Estimated by a model fitted to DFT

formula & theory & remark & work of separation [J/m2] \\
\hline
film of Im-3m V(111) on P-3m1 HfS2(0001) & surrogate r2SCAN+rVV10 & this method failed a lab check: work of separation & 2.22 \\
film of Ibam Ti6Ge5(010) on Pm-3m CuAu3(100) & surrogate r2SCAN+rVV10 & - & 3.12 \\
Pm-3m Pd3Sn(100) on P63/mmc MnSb(10-10) & surrogate r2SCAN+rVV10 & - & 2.62 \\
P42/mnm MoO2(101) on R-3m LiPb(01-12) & surrogate r2SCAN+rVV10 & - & 1.74 \\